Machine-learning estimates, not calculations

ML-estimated r²SCAN+rVV10 run on P63/mmc Os(0001) on Cmce P(010) (remark: this method failed a lab check: work of separation) finished: ideal work of separation = 2.31 J/m²